Estimates, from a fitted model

For each compound: ML-estimated temperature of fusion [K]; ML-estimated formation enthalpy [eV/atom]
ZrSiO = 2123 -2.1
CrFe2 = 1636 0.04
Cs3TlCl6 = 734 -1.8
SrSbS3 = 1038 -1.1
Si2Ru [P63/mmc] = 1832 -0.49
ZnCa2P2 = 1596 -1.1
ZrCoC = 2145 -0.62
Rb2TiFe3I12 = 691 -0.79
I3O2Pb2Sb = 827 -0.9
V3Cu2S2 = 1464 -0.61
Hg2H3Cl = 315 -0.10
GaPdPr = 1363 -0.9
LuCo = 1609 -0.27
Nb2Ge = 2414 -0.47
Li3DyCl6 = 835 -2.3
EuTlF4 [I41/a] = 1072 -3.3
KB15 = 2163 -0.12
SiTi3 = 1998 -0.52
Mo3C = 2441 -0.10
KC3 = 1054 0.11
Ti2Pt17 = 1929 -0.36
La3LuNiTe7 = 1573 -1.4
BaSiP2 = 1687 -0.9
Cu2Bi = 898 0.07